Machine-learning estimates, not calculations

surrogate r²SCAN+rVV10 run on Al(111)/Cu2HgSiTe4(110) interface (remark: this method failed a lab check: work of separation) finished: work of separation = 0.82 J/m^2
surrogate r²SCAN+rVV10 run on In(101) on a CaZrO3(001) (orthorhombic perovskite type) substrate (remark: this method failed a lab check: a work of adhesion's change between two substrates) finished: work of separation = 0.67 J/m^2
surrogate r²SCAN+rVV10 run on P6/mmm BaAg5(11-21) on Im-3m Li(100) finished: work of separation = 1.3 J/m^2
surrogate r²SCAN+rVV10 run on KSmS2(10-11)/PbI2(0001) [4H polytype] interface finished: work of separation = 0.18 J/m^2